# Estimates from a network trained on simulations for possibly hypothetical materials (not calculations)

[ML-r2SCAN] CoF₃ in Cmc2₁: electron effective mass m* = 24.4 m₀